Estimates, from a fitted model

# ML-estimated volume per atom [Å³]; ML-estimated formation enthalpy [eV/atom]; ML-estimated thermal conductivity λ [W/(m K)]; ML-estimated melting point T_m [kelvin]
Ca2 Cl1 O4 Ta1 | 15.84 -3.21 2.71 1908
Sr6Ge2NF (Fm-3m) | 26.9 -1.20 0.82 1570
RuCaF6 (ruthenium calcium fluoride) | 14.92 -2.78 1.70 855
BaFBr0.59I0.41 | 26.5 -3.37 1.28 1232
Bi3TaO7 (bismuth tantalum oxide) | 14.67 -1.85 0.97 1489
As0.9P0.1 | 22.2 0.00 3.73 789
Na4Mo2O7 (sodium molybdenum oxide) | 13.60 -2.10 2.71 1054
C1 F6 Ni1 (R-3) | 11.65 -2.10 3.20 645
Na1 O4 Si1 Sm1 | 12.90 -3.29 2.06 1681
Mn5Si2.91Ge0.09 | 12.34 -0.38 8.1 1524
KCs2AlF6 (potassium cesium aluminum fluoride) (Fm-3m) | 17.90 -3.48 1.13 1150
LuFeTe2O | 21.2 -1.44 1.71 1363
K5 S8 Se2 Sm1 | 28.3 -1.18 0.72 855
Ge1 O5 Yb2 | 13.29 -3.16 3.81 2230
Ba1 Hf1 O6 Sn1 Sr1 | 13.91 -3.16 3.51 2489
Ge3 Hg2 O20 P4 Sr2 | 12.50 -2.32 1.63 1259